# Predictions of a model fitted to DFT for real and hypothetical materials (not calculations)

With ML-r²SCAN+rVV10 with HSE06 band edges, we obtain for TaB$_{2}$(0001) on Na$_{2}$Se(111) (remark: this method failed a lab check) a Schottky barrier Φ$_{n}$ of 1.72 eV.